Surrogate-model predictions

{"formula": "4H-SiC", "sg": "P63mc", "case": "nearest-neighbor pair of a Bi atom occupying a C site and As substituting for Si", "xc": "surrogate HSE06", "remark": "shallow levels aren't counted", "transition level above valence band (+2/0) [eV]": 1.96}
{"formula": "monoclinic HfO2", "sg": "P21/c", "case": "one Ag atom in place of a host Hf atom and Ti substituting for Hf side by side", "xc": "ML-estimated HSE06", "energy lowering upon pairing, Ag_Hf(-2) + Ti_Hf(0) → Ag_Hf–Ti_Hf(-2) [eV]": 0.41}
{"formula": "ZrO2", "sg": "P42/nmc", "case": "Sc migration by the vacancy mechanism, tetragonal, on Zr's site, paired with a vacancy of Zr, charge -5", "xc": "ML-estimated HSE06", "migration energy [eV]": 3.02}
{"formula": "β-Si3N4", "sg": "P63/m", "case": "B on Si's site next to Zn on Si's site", "xc": "ML-predicted HSE06", "remark": "shallow levels aren't counted", "-2/-3 charge-state transition energy above the VBM [eV]": 2.5}
{"formula": "wurtzite GaN", "case": "As on Ga's site next to a vacancy of N", "xc": "ML-estimated HSE06", "remark": "shallow levels aren't counted", "transition level above valence band (+2/+1) [eV]": 1.53}
{"formula": "alpha-Al2O3", "sg": "R-3c", "case": "La in place of one Al atom beside Cd at an Al site", "xc": "ML-estimated HSE06", "association energy for Cd_Al(-1) + La_Al(0) → Cd_Al–La_Al(-1) [eV]": 0.09}
{"formula": "GeO2", "case": "O-site Se with an adjacent O vacancy in charge state +2, rutile", "xc": "ML-HSE06", "activation energy for migration [eV]": 2.84}
{"formula": "GaP", "sg": "F-43m", "case": "migration of interstitial As, zinc-blende, charge 0", "xc": "ML-estimated HSE06", "migration barrier [eV]": 0.61}
{"formula": "rhombohedral LaAlO3", "case": "B on Al's site next to Sb on La's site", "xc": "ML-predicted HSE06", "charge-conserving binding energy for B_Al(0) + Sb_La(-2) → B_Al–Sb_La(-2) [eV]": 0.35}
{"formula": "tungstenite (WS2)", "sg": "P63/mmc", "case": "complex of phosphorus at a tungsten site and a fluorine atom at an interstitial site", "xc": "surrogate HSE06", "binding energy (Fermi level at the valence band's top) [eV]": 0.13}
{"formula": "ZnTe", "case": "P on interstitial sites in the 0 charge state, zinc-blende", "xc": "ML-r2SCAN", "migration barrier [eV]": 0.53}
{"formula": "B4 ZnO", "case": "complex of silicon substituting for oxygen and an extra, interstitial iron atom", "xc": "ML-predicted HSE06", "remark": "shallow levels aren't counted", "+2/+1 ionization level above the VBM [eV]": 1.71}